Surrogate-model predictions

monoclinic HfO2 (P21/c), C on Hf's site next to In on Hf's site / ML-estimated hybrid DFT (HSE06) (remark: shallow levels aren't counted) / charge-state transition level (-3/-5) under the CBM 0.45 eV
2H-WSe₂, Mn–vacancy complex (MnW–VSe) / ML-predicted hybrid DFT (HSE06) (remark: shallow levels aren't counted) / charge-state transition level (+1/0) under the CBM 1.2 eV